Estimates, from a fitted model

compound | ML-estimated thermal conductivity [W/(cm K)]
ZnSiAg₂Se₄ is 0.00426
Cu₂Al₂TiSe₄S is 0.0146
Ca2.63Gd1.37Bi3 is 0.0171
Sn₄Bi₄In₂S₁₃ is 0.0072
GaSCl0.25I0.75 is 0.0140
Sr3In0.25Ga0.75Sb3 is 0.0097
AgHg₂Te₄Y is 0.0050
Zn₃Na is 0.53